Nominal ML-estimated highest phonon frequency of Cl2 O2 W1: 830 cm⁻¹

Nominal ML-estimated highest phonon frequency of AsCO4: 1100 cm⁻¹

Nominal ML-estimated highest phonon frequency of Br1 Ga1 S1: 410 cm⁻¹

Nominal ML-estimated highest phonon frequency of Br₂C₆CrH₄N₂: 3100 cm⁻¹

Nominal ML-estimated highest phonon frequency of O4 Sr2 Ta1: 780 cm⁻¹

Nominal ML-estimated highest phonon frequency of Cu1 Ni1 O2: 590 cm⁻¹